Estimates for ideal, clean interfaces

compound, functional, work of separation [J/m²]
hexagonal MoC(10-10) with a CaCu5-type ThIr5(0001) overlayer, surrogate r²SCAN+rVV10, 5.08
cubic BP(111)B with a cubic CeO2(111) overlayer, surrogate r²SCAN+rVV10, 1.19